crystal  symmetry  system  theory  remark  VBM depth below vacuum [eV]
CuCd4O5  C2/c  (110) surface  ML-r2SCAN+U  -  5.10
Te2S3  Cm  (11-1) surface  ML-r2SCAN+rVV10  -  5.39
BaAl2Br8  P2/c  (101) surface  ML-r2SCAN+rVV10  -  7.50
Ca2Bi2Te2S3  P-3m1  (01-13) surface  ML-r2SCAN  -  5.09
ordered Sn0.5Ge0.5O2  Cmcm  (010) surface  ML-r2SCAN  -  8.30
RaSi2S5  Fd-3m  (110) surface  ML-r2SCAN  -  5.59
Na2ZnSnS4  I-4  (100) surface  ML-r2SCAN  -  6.30
YTeO4  C2  (100) surface  ML-r2SCAN  -  6.28
ordered Rb1.75Li0.25Pb2O3  P1  (100) surface  ML-r2SCAN  -  3.63
Y2GeBr2  R-3m  (0001) surface  ML-r2SCAN+D4  -  4.68
Rb2(SH)I  P2_1/m  (100) surface  ML-r2SCAN+rVV10  -  5.18
Na12Mg2Se3O17  P-1  (-115) surface  ML-r2SCAN+rVV10  -  4.47
K2Ag2TiTe4  P4_2/mcm  (001) surface  ML-r2SCAN  -  2.84
MgZnSiS5  Pm-3  (211) surface  ML-r2SCAN+rVV10  -  5.71
AgBe2GaS4  I-42m  (001) surface  ML-r2SCAN+D4  -  5.76
Zn2AuSbO6  C2/m  (110) surface  ML-r2SCAN  -  6.93
K2Ba2(SO4)3  P2_13  (100) surface  ML-r2SCAN  -  5.93
Si3O3P2  Cmc21  (010) surface  ML-r2SCAN  -  6.17
Cs9Os4O21  P1  (010) surface  ML-r2SCAN  -  4.19
V2SnO6  P2_1/m  (001) surface  ML-r2SCAN+rVV10  -  6.02
InAs2Te3  C2/m  (20-1) surface  ML-LDA  -  4.79
Fr3GdV2O8  P-3m1  (0001) surface  ML-r2SCAN  -  5.52
LaHo3S6  P2_1/m  (20-1) surface  ML-r2SCAN  4f levels left out  6.20
BeCa2O3  Fddd  (131) surface  ML-r2SCAN  -  4.43